Values estimated by a neural network for known or invented materials

Compound, Space group, System, Theory, Four-phonon scattering as a percentage of all scattering of heat-carrying phonons
SrS₃, P4̄2₁m, evaluated at temperature T = 300 K, ML-r2SCAN meta-GGA, 10.5
Cr₂AlP₄S₃O₁₂, C2/c, evaluated at temperature T = 300 K, ML-r2SCAN+U, 14.6
Ba3Ca2Si2N6, C2/c, at 300 K, ML-r2SCAN meta-GGA, 6.6
SbPO₃, P2₁/c, evaluated at temperature T = 300 K, ML-r2SCAN+rVV10, 19.4
MnMgK₃O₆, R3̄c, evaluated at temperature T = 300 K, ML-r2SCAN+U, 7.2
SrLa2Te4, Imma, at 300 K, ML-r2SCAN+rVV10, 7.9
SrTe3, P-421m, at 300 K, ML-r2SCAN meta-GGA, 10.6
PtSn₃K₄, P4̄3n, evaluated at temperature T = 300 K, ML-r2SCAN meta-GGA, 12.6